Q: What does ML-DFT (r2SCAN) give for a neutral manganese vacancy (V_{Mn}) in Mn6NbGe6 (P6/mmm, #191) (manganese-rich environment)?
A: The defect formation energy (no ionic relaxation) is 1.54 eV.

Task: estimate the ML-DFT (r2SCAN) result for a neutral tellurium vacancy (V_{Te}) in AlZrTe (P4/nmm, #129) (tellurium-rich environment).
Answer: defect formation energy (no ionic relaxation) 3.49 eV